Surrogate-model predictions

Compound, Symmetry, Case, Method, Remark, Result
molybdenite (molybdenum(IV) sulfide), P6₃/mmc, Si at the S position complexed with Ti at the Mo position, ML-DFT-HSE06, shallow levels aren't counted, (−/0) defect level above the top of the valence band 0.42 eV
monoclinic hafnium dioxide, P2₁/c, Sc at the Hf position complexed with Si at the Hf position, ML-predicted DFT-HSE06, -, pairing energy for Sc_Hf⁻ + Si_Hf⁻ -> (Sc_Hf-Si_Hf)²⁻ (positive if bound) 0.07 eV